{"compound": "FeZn2O2(PO4)", "space_group": "No. 62", "method": "ML-r2SCAN+rVV10", "energy of formation [eV per atom]": -2.0}
{"compound": "BaMnAsF", "space_group": "P4/nmm", "system": "(100) surface, from the bulk band edges", "method": "ML-HSE06", "ionization potential [eV]": 3.8}
{"compound": "a-SiO2/a-HfO2 (oxide layer: 75% Th + 25% Nd)", "method": "ML-r²SCAN", "remark": "a learned potential made the glass; this method failed a lab check; the HfO2 is largely crystalline", "threshold shift [V]": -0.43}
{"compound": "ZrB12/β-Ga2O3(001) Schottky junction", "method": "ML-r²SCAN", "interface energy [J/m²]": 0.7}
{"compound": "Pm-3m CoAl(110) on Fm-3m ZnSe(100)", "method": "ML-r2SCAN+rVV10 with HSE06 band edges", "remark": "this method failed a lab check", "electron barrier [eV]": -0.3}
{"compound": "InSbSe", "space_group": "No. 8", "method": "ML-r2SCAN and r2SCAN+rVV10", "static permittivity": 13}
{"compound": "La8P3NTe4 (01-18) surface", "space_group": "No. 166", "method": "ML-r²SCAN", "surface energy [J/m²]": 0.6}
{"compound": "Ce4IrO9 (011) surface", "space_group": "No. 69", "method": "ML-r²SCAN", "work function [eV]": 4.7}